Formula; Space group; System; Functional; Remark; Result
Ba2Co2ScS5; C2/m; -; ML-DFT (r2SCAN); -; electron band mass 2.42 m₀
N2Na3O11Sc3Zr; #194; -; ML-hybrid DFT (HSE06); -; enthalpy of formation -2.34 eV atom⁻¹
Cs2La10Co2I17; C2/m; -; ML-r2SCAN+rVV10; -; hole eff. mass 3.7 m₀
monolayer MoS2 on Ni(100); -; -; ML-r2SCAN+rVV10 with HSE06 band edges; this method failed a lab check; φ_Bn 0.82 eV
LaLiOS; #129; -; ML-hybrid DFT (HSE06); -; high-frequency dielectric constant 4.52
CdPPrSe; #156; (11-20)-oriented surface, from the bulk band edges; ML-r2SCAN+rVV10; 4f levels left out; IP 4.64 eV
PtRu2O6; P-3m1; (0001) surface; ML-DFT (r2SCAN); -; specific surface energy 0.79 J/m^2
calcium nitride bromide; #166; -; ML-DFT (r2SCAN); -; predicted bandgap 2.77 eV